Approximate values from a learned model (not first-principles results).

When Ni5Al6 [P-3m1, #164] is calculated with ML-HSE06, the estimated bandgap is 0.00 eV.

When Hf2Se3 [C2/m, #12] is calculated with ML-r²SCAN, the heat of formation is -1.43 eV/atom.

We ran ML-r²SCAN+U on the (110) BaFeO2 surface [P-421m, #113] and found that its E_surf is 0.83 J m⁻².

We ran ML-r²SCAN on PtSnS4 [I-4, #82] and found that its ε∞ (r2SCAN) is 8.3.

We ran ML-r²SCAN on LaCuSn [P63/mmc, #194] and found that its shear modulus G is 42.4 GPa.

We ran ML-r²SCAN with HSE06's shift on glassy zirconium lanthanum hafnium titanium oxide (La/(Zr+La+Hf+Ti) = 0.26, Hf/(Zr+La+Hf+Ti) = 0.23, Ti/(Zr+La+Hf+Ti) = 0.19) (remark: a learned potential made the glass; this method failed a lab check) and found that its estimated band gap energy by the Tauc method is 4.57 eV.

When GeSn7O16 [P3121, #152] is calculated with ML-r²SCAN, the ε_inf is 3.52.

We ran ML-r²SCAN with HSE06 band edges on V_Nb in 1:2 ordered perovskite Ba3MgNb2O9 (remark: further charges may be stable) and found that its acceptor ionization energy (0/−) is 1.76 eV.

We ran ML-r²SCAN on Rb6UMo4O18 [C2/c] and found that its effective mass of a hole (m*h) is 23.4 mₑ.

When NaBa3RuS6 [R-3c, #167] is calculated with ML-r²SCAN and r²SCAN+rVV10, the ε_inf is 7.61.

We ran ML-r²SCAN with HSE06 band edges on NbAl3/InGaAs2(110) (remark: this method failed a lab check) and found that its Ec − EF at the interface is -0.17 eV.

When PbFCl-type NdSF(001) on top of orthorhombic ZnSiN2(100) is calculated with ML-r²SCAN+rVV10 with HSE06 band edges (remark: 4f levels left out), the valence-band edge of NdSF above that of ZnSiN2 is 0.31 eV.

When the (111) Sc2Zr2O7 surface [C2/m, #12] is calculated with ML-r²SCAN, the ionization energy is 6.56 eV.

We ran ML-r²SCAN+rVV10 on the N-terminated Ta2N(11−21)–Ti(0001) interface (remark: this method failed a lab check) and found that its ideal work of separation (W_sep) is 4.81 J m⁻².

When Pt3Bi on amorphous HfO2 with 2 O/nm² between them is calculated with ML-r²SCAN (remark: a learned potential made the glass), the work of separation with slabs frozen at the interface geometry is 1.53 J m⁻².

When the (100) InAl2N3 surface [Cc, #9] is calculated with ML-r²SCAN, the E_surf is 2.20 J m⁻².

When amorphous Ta44Pb40Ti12Ge4 oxide is calculated with ML-r²SCAN (remark: a learned potential made the glass), the static dielectric constant is 21.3.

We ran ML-r²SCAN+rVV10 on glassy bismuth silicon lithium oxide (Si/(Bi+Si+Li) = 0.23, Li/(Bi+Si+Li) = 0.2) (remark: a learned potential made the glass) and found that its mass density ρm is 6.73 g/cm^3.

We ran ML-r²SCAN on Si35Ge3W2C40 [P1] and found that its ε∞ (r2SCAN) is 7.50.

When Zn2Hg2Se3O [P-1] is calculated with ML-r²SCAN (remark: without LO-TO splitting), the top zone-centre optical mode is 474 cm⁻¹.

We ran ML-r²SCAN on ErAs/Si(110), with Te segregation and found that its interfacial energy σ is 1.08 J m⁻².

When Sc2TiVMoIn [C2/m] is calculated with ML-r²SCAN, the resistivity ρ at 300 K is 147 uOhm cm.

We ran ML-r²SCAN+rVV10 on α-CaF2(110) on tetragonal Sr3Ti2O7(001), coincidence cell 2 (remark: this method failed a lab check) and found that its separation work is 0.96 J m⁻².

We ran ML-r²SCAN on the (10-11) HfSnN2 surface [P63mc, #186] and found that its E_surf is 0.82 J m⁻².